ML estimates for materials that may not exist (not simulated directly)

crystal & theory & remark & energy of formation ΔEf [eV per atom] \\
\hline
silver-selenium glass (14 at.% Ag and 86 at.% Se) & ML-r2SCAN+rVV10 & a learned potential made the glass & 0.1 \\
amorphous Se71B29 oxynitride with 62% N & ML-r2SCAN+rVV10 & a learned potential made the glass & -0.6 \\
amorphous Fe33Al30B30Si7 & ML-r2SCAN meta-GGA & a learned potential made the glass & 0.0 \\
Si33.7Zr2.2O48.7N15.4 glass & ML-r2SCAN+rVV10 & a learned potential made the glass & -2.5 \\
amorphous Pb30In27Al22Sn21 oxide & ML-r2SCAN+rVV10 & a learned potential made the glass & -2.0 \\
Hf25.1Nb4.6Si2.9O67.4 glass & ML-r2SCAN+rVV10 & a learned potential made the glass & -3.5 \\
amorphous Zr54Si46 oxynitride with 25% N & ML-r2SCAN+rVV10 & a learned potential made the glass & -2.8 \\
B24.9Si11.3Li2.7O61.2 glass & ML-r2SCAN+rVV10 & a learned potential made the glass & -2.7 \\
Ba21.4Si11.7B6.3La2.5O58.1 glass & ML-r2SCAN+rVV10 & a learned potential made the glass & -3.2 \\
germanium-antimony-tellurium-selenium glass (15 at.% Ge, 16 at.% Sb, 15 at.% Te and 54 at.% Se) & ML-r2SCAN+rVV10 & a learned potential made the glass & -0.1 \\
amorphous Te58B21Ti11Bi10 oxide & ML-r2SCAN+rVV10 & a learned potential made the glass & -1.6 \\
amorphous Al53Sr24Si23 oxide & ML-r2SCAN+rVV10 & a learned potential made the glass & -3.2 \\
(In0.73Sc0.21Ga0.06)2O3 glass & ML-r2SCAN+rVV10 & a learned potential made the glass & -2.2 \\
non-crystalline nickel-niobium (64 at.% Ni and 36 at.% Nb) & ML-r2SCAN meta-GGA & a learned potential made the glass & -0.1 \\
non-crystalline cobalt-niobium-tantalum-boron (78 at.% Co, 9 at.% Nb, 7 at.% Ta and 6 at.% B) & ML-r2SCAN meta-GGA & a learned potential made the glass & 0.1 \\
antimony-sulfur glass (41 at.% Sb and 59 at.% S) & ML-r2SCAN+rVV10 & a learned potential made the glass & -0.2 \\
amorphous Sb46As19Se17Te18 & ML-r2SCAN+rVV10 & a learned potential made the glass & 0.0 \\
non-crystalline iron-cobalt-zirconium-boron (79 at.% Fe, 6 at.% Co, 4 at.% Zr and 11 at.% B) & ML-r2SCAN meta-GGA & a learned potential made the glass & 0.1 \\
Zn15.2Ge14.8Ga7.6In2.4O59.9 glass & ML-r2SCAN+rVV10 & a learned potential made the glass & -1.7 \\
amorphous Sb58Hf42 oxide & ML-r2SCAN+rVV10 & a learned potential made the glass & -2.4 \\
Ge27.4Si3.7Y2.7O66.2 glass & ML-r2SCAN+rVV10 & a learned potential made the glass & -2.0 \\
amorphous O49Ni22Si29 at 3.079 g/cm³ & ML-r2SCAN+rVV10 & a learned potential made the glass & -1.6 \\
Si21.8Ge9.8Li3.5O64.9 glass & ML-r2SCAN+rVV10 & a learned potential made the glass & -2.6 \\
Si22.8P9.8O62N5.4 glass & ML-r2SCAN+rVV10 & a learned potential made the glass & -2.6 \\